Learned estimates of DFT results for possibly hypothetical materials

With ML-HSE06, we obtain for a niobium-on-silver antisite defect (Nb_Ag) in Ag3NbS4 (silver niobium sulfide) in P-43m (remark: further charges may be stable) an E(+/0) - E_VBM of 0.82 eV.
With ML-r2SCAN and HSE06, we obtain for CuZnAs2O7 in C2 an optical permittivity ε_opt of 3.44.
With ML-r2SCAN+rVV10, we obtain for monolayer PtSe2 on CoSi2(111) an unrelaxed W_sep of 0.71 J/m².
Calculations on amorphous Sn0.55Al0.23Zn0.15Ga0.07O1.7 with ML-r2SCAN+rVV10 (remark: a learned potential made the glass) yield a Young's modulus E of 133 GPa.
Calculations on amorphous CH (atomic ratio C:H = 12:88, 2.273 g/cc) with ML-r2SCAN+rVV10 (remark: a learned potential made the glass) yield an energy of formation of -0.17 eV/atom.
With ML-r2SCAN, we obtain for Cu4Zn5Si in C2/m a bulk modulus B0 of 120 GPa.
With ML-r2SCAN+rVV10 with HSE06 band edges, we obtain for the CuZn(110)–1L-BiOCl interface (remark: this method failed a lab check) a φBn of -0.12 eV.
Calculations on LuScTe2 (lutetium scandium telluride) in R-3m with ML-r2SCAN yield a formation energy per atom of -1.28 eV/atom.
Calculations on In0.5Al0.5As/AlAs0.0625Sb0.9375 on InP(110) with ML-HSE06 + spin-orbit coupling (remark: this method failed a lab check) yield a valence band offset of In0.5Al0.5As with respect to AlAs0.0625Sb0.9375 of -0.74 eV.
With an ML model of the study of adsorption in HSE06 (starting from r2SCAN's structures), we obtain for the (110) face of PtCuMgSiS4 in I-4 a CO adsorption energy (HSE06) of -1.30 eV.
Calculations on samsonite (Ag4MnSb2S6) with ML-r2SCAN yield a static εr of 16.2.
With ML-r2SCAN+rVV10, we obtain for amorphous As0.63Te0.23Sb0.08Se0.06 (remark: a learned potential made the glass) a dens. of 5.21 g/cm3.
Calculations on PtZrO4 (platinum zirconium oxide) in P2/c with ML-r2SCAN+U yield a hole effective mass mp* of 2.36 m₀.
With ML-HSE06, we obtain for praseodymium at the calcium position (Pr_Ca) in calcium zirconate (CaZrO3) in Pnma (remark: further charges may be stable; 4f levels left out) an E(+/0) - E_VBM of 5.50 eV.
With ML-r2SCAN+rVV10 with HSE06 band edges, we obtain for the Nb(110)–1L-ZrS2 interface (remark: this method failed a lab check) a φBn of 0.60 eV.
With ML-r2SCAN+U, we obtain for the (010) face of SrNiF4 (strontium nickel fluoride) in Cmc21 a VBM depth below vacuum of 7.39 eV.
With ML-r2SCAN+rVV10, we obtain for Ca2ZrS4 (calcium zirconium sulfide) in Pnma a conduction-band effective mass of 1.15 m₀.
Calculations on CrSBr(001) on a ZrN(100) substrate with ML-r2SCAN+rVV10 (remark: this method failed a lab check) yield an ideal work of separation of 1.26 J/m².
With ML-r2SCAN+U, we obtain for Rb2NpIBr5 in Aem2 a conduction-band effective mass of 14.2 m₀.
Calculations on the (01-12) surface of MoCe2N3 in P-3m1 with an ML model of the study of adsorption in HSE06+D4 (starting from r2SCAN's structures) yield a ΔE_N* (HSE06+D4) of -0.85 eV.
Calculations on the interface of LaAlO3 with BaxSr1−xTiO3 (x = 0.5) (substrate: SrSnO3(001)) with an ML model of a dielectric-dependent hybrid + spin-orbit coupling (remark: this method failed a lab check) yield a valence band offset of LaAlO3 with respect to Ba0.5Sr0.5TiO3 of -0.19 eV.
With ML-r2SCAN+rVV10, we obtain for a dilute W impurity in antimony (Sb) in R-3m a heat of solution with respect to the pure elemental solute of 3.23 eV.
With ML-r2SCAN, we obtain for Y3FeCo5Mo4Au2 in P4/mmm a bulk modulus B0 of 142 GPa.
Calculations on amorphous Ga66La19Al15 oxide with an ML model of a learned potential yield a dens. of 4.56 g/cm3.